Estimated by a model fitted to DFT

Within surrogate r²SCAN+rVV10, Pm-3n Mo3Si(100) on C2/c Cu6Sn5(001) is found to have a work of separation per unit area of 3.2 J/m^2. wolframite NiWO4(120) covered by hexagonal Ti(10-11) was studied in surrogate r²SCAN+rVV10 (remark: this method failed a lab check: work of separation), where its work of separation per unit area equals 4.1 J/m^2. Fm-3m ScSe(100) on Pnma La2TiO5(100) was studied in surrogate r²SCAN+rVV10 (remark: this method failed a lab check: work of separation), where its work of separation per unit area equals 1.6 J/m^2. Within surrogate r²SCAN+rVV10, Fm-3m Cu(100) on P42/nmc ZrO2(100) (remark: this method failed a lab check: work of separation) is found to have a work of separation per unit area of 1.1 J/m^2. hexagonal NbAu2(10-10) covered by Chevrel-phase Mo3Te4(10-11) was studied in surrogate r²SCAN+rVV10, where its work of separation per unit area equals 2.2 J/m^2. Within surrogate r²SCAN+rVV10, pyroxene-type BiGaO3(100) covered by tetragonal HfSiS(001) (remark: this method failed a lab check: work of separation) is found to have a work of separation per unit area of 0.8 J/m^2. Within surrogate r²SCAN+rVV10, cubic ScF3(110) covered by monoclinic CuAl(001) (remark: this method failed a lab check: work of separation) is found to have a work of separation per unit area of 0.8 J/m^2. Im-3m V(110) on P63/mmc Ti3Al(10-10) was studied in surrogate r²SCAN+rVV10, where its work of separation per unit area equals 4.5 J/m^2. Within surrogate r²SCAN+rVV10, tetragonal Ta4N5(100) covered by tetragonal TiSb2(101) is found to have a work of separation per unit area of 2.1 J/m^2. Within surrogate r²SCAN+rVV10, hexagonal LaGa2(10-12) covered by cubic YPd3(110) is found to have a work of separation per unit area of 3.1 J/m^2. B2 ErMg(100) covered by hexagonal Dy(10-10) was studied in surrogate r²SCAN+rVV10, where its work of separation per unit area equals 2.2 J/m^2. Within surrogate r²SCAN+rVV10, cubic SrF2(111) covered by bcc V(100) (remark: this method failed a lab check: work of separation) is found to have a work of separation per unit area of 0.7 J/m^2. cubic K2PdCl6(110) covered by cubic ZnS(110) was studied in surrogate r²SCAN+rVV10, where its work of separation per unit area equals 0.2 J/m^2. Within surrogate r²SCAN+rVV10, monoclinic Pt3Si(110) covered by TaN(10-10) [P-6m2] is found to have a work of separation per unit area of 2.1 J/m^2. Within surrogate r²SCAN+rVV10, cubic Sc4C3(110) covered by SiO2(100) [P4_12_12] is found to have a work of separation per unit area of 3.5 J/m^2. Within surrogate r²SCAN+rVV10, tetragonal TiAl3(112) covered by tetragonal Mn2Au(001) is found to have a work of separation per unit area of 3 J/m^2. Within surrogate r²SCAN+rVV10, sulvanite-type Cu3VSe4(100) covered by defect chalcopyrite ZnIn2Se4(100) is found to have a work of separation per unit area of 0.5 J/m^2. Within surrogate r²SCAN+rVV10, orthorhombic Ba2PdF6(100) covered by fcc Al(100) (remark: this method failed a lab check: work of separation) is found to have a work of separation per unit area of 1.1 J/m^2. Within surrogate r²SCAN+rVV10, L12 ScRh3(100) covered by tetragonal CoGa3(001) is found to have a work of separation per unit area of 4.9 J/m^2. fcc Ag(111) covered by rhombohedral PdCoO2(01-12) was studied in surrogate r²SCAN+rVV10, where its work of separation per unit area equals 1.6 J/m^2. Within surrogate r²SCAN+rVV10, cubic Nb3Ge(100) covered by C15 YNi2(110) is found to have a work of separation per unit area of 4 J/m^2. Within surrogate r²SCAN+rVV10, hexagonal Pt2B(0001) covered by hexagonal TiB2(10-12) is found to have a work of separation per unit area of 3.8 J/m^2. cubic Ir(111) covered by cubic YPd3(110) was studied in surrogate r²SCAN+rVV10, where its work of separation per unit area equals 3.7 J/m^2. orthorhombic FeP2(001) covered by α2-Ti3Al(0001) was studied in surrogate r²SCAN+rVV10 (remark: this method failed a lab check: work of separation), where its work of separation per unit area equals 4.6 J/m^2.